Approximate values from a learned model for materials that may not exist (not simulated directly)

Task: estimate the ML-DFT (r2SCAN) result for Sm₄IrAs₂ [P3, no. 143].
Answer: elastic tensor component C12 56 GPa

Task: estimate the ML-DFT (r2SCAN) result for LaNi₅Mg₂ [Immm, no. 71].
Answer: elastic tensor component C44 43.3 GPa

Task: estimate the ML-DFT (r2SCAN) result for W₆RhCu [Pm-3, no. 200].
Answer: DOS at EF with SOC 0.628 per eV per atom

Task: estimate the ML-r²SCAN+rVV10 result for Cs₅AuO₂(CO₃) [Pmm2, no. 25].
Answer: elastic tensor component C33 32 GPa

Q: What does ML-DFT (r2SCAN) give for In₂TeO₆ [P2₁2₁2₁, no. 19]?
A: The longitudinal g_max is 11 mV m/N.

Task: estimate the ML-DFT (r2SCAN) result for Mo₆Ni₆N [Fd-3m, no. 227].
Answer: ε1 at 633 nm -7.1

Task: estimate the ML-r²SCAN+rVV10 result for Sr₂InS₄ [P2₁/m, no. 11].
Answer: V/N 25.5 Å³ per atom

Task: estimate the ML-DFT (r2SCAN) result for Ca₄P₂IO₈F [C2/m, no. 12].
Answer: B/G 2.03